| compound | symmetry | functional | remark | result |
|---|---|---|---|---|
| amorphous silicon calcium boron aluminum oxynitride (Si0.39Ca0.27B0.21Al0.13O0.425N0.756) | - | ML-r2SCAN meta-GGA | a learned potential made the glass | low-frequency dielectric constant 9.7 |
| Ge3(AsO4)Br3 | R3m, rhombohedral | ML-r2SCAN+rVV10 | - | hole effective mass 2.73 m0 |
| Au(001)/Zr-terminated orthorhombic perovskite-structured CaZrO3(010) | - | ML-r2SCAN+rVV10 | this method failed a lab check | work of interfacial separation per unit area 1.05 J/m^2 |
| Hf2Pt2As | P4/mbm, tetragonal | ML-r2SCAN meta-GGA | - | enthalpy of formation -0.98 eV atom⁻¹ |